* K2Cd2IrO6 (C2/m), neutral point defect V_{O}, O-rich growth conditions: ML-r²SCAN+rVV10 defect formation enthalpy ΔH_f 2.37 eV